Properties predicted by machine learning for known or invented materials (not calculations):

Calculations on a (001)-oriented NiS surface [P42/m] with ML-r²SCAN yield a predicted gap at face of 0.1 eV. With ML-r²SCAN, we obtain for a (111)-oriented double perovskite MgBa2TeO6 surface a predicted gap at face of 2.8 eV. Calculations on the (01-18) surface of AgInO2 [R-3m] with ML-r²SCAN yield a predicted gap at face of 0.6 eV. Calculations on a (11-20)-oriented YF3 surface [R-3c] with ML-r²SCAN yield a predicted gap at face of 7.2 eV.